Surrogate-model predictions

{"compound": "Os (0001) coating on NaTaO₃ (010) (orthorhombic perovskite type)", "method": "surrogate r2SCAN+rVV10", "remark": "this method failed a lab check: a work of adhesion's change between two substrates", "W_sep [J/m^2]": 0.95}
{"compound": "tetragonal RuO₂ (110) with an orthorhombic BaPd (010) overlayer", "method": "surrogate r2SCAN+rVV10", "W_sep [J/m^2]": 2.26}
{"compound": "hexagonal AlTi₄N₃ (0001) with a hexagonal WC (101̄0) overlayer", "method": "surrogate r2SCAN+rVV10", "W_sep [J/m^2]": 6.43}
{"compound": "hexagonal Sc₂O₂S (0001) with a cubic Th (111) overlayer", "method": "surrogate r2SCAN+rVV10", "remark": "this method failed a lab check: work of separation", "W_sep [J/m^2]": 1.82}
{"compound": "Fm-3m Rh(100) on Pnma CsPbBr3(010)", "method": "surrogate r2SCAN+rVV10", "remark": "this method failed a lab check: work of separation", "W_sep [J/m^2]": 1.28}
{"compound": "rhombohedral KPrS₂ (101̄4) with a hexagonal WC (112̄0) overlayer", "method": "surrogate r2SCAN+rVV10", "remark": "this method failed a lab check: work of separation", "W_sep [J/m^2]": 1.27}
{"compound": "tetragonal Ta₃B₂ (111) with an orthorhombic Cu₃Ge (001) overlayer", "method": "surrogate r2SCAN+rVV10", "W_sep [J/m^2]": 3.94}
{"compound": "Pm-3m NbIr3(100) on P63/mmc Ta2AlC(0001)", "method": "surrogate r2SCAN+rVV10", "W_sep [J/m^2]": 6.95}
{"compound": "tetragonal HfSiO₄ (101) with a cubic RbCl (110) overlayer", "method": "surrogate r2SCAN+rVV10", "W_sep [J/m^2]": 1.16}
{"compound": "CuZn (110) coating on MoB (110) (α-MoB type)", "method": "surrogate r2SCAN+rVV10", "remark": "this method has passed no lab check, and failed one on pairs that react", "W_sep [J/m^2]": 3.06}
{"compound": "tetragonal ScVO₄ (101) with an orthorhombic YGe (111) overlayer", "method": "surrogate r2SCAN+rVV10", "remark": "this method failed a lab check: work of separation", "W_sep [J/m^2]": 1.87}
{"compound": "cubic Rh (100) with an orthorhombic FeAl₃Si₂ (001) overlayer", "method": "surrogate r2SCAN+rVV10", "W_sep [J/m^2]": 5.43}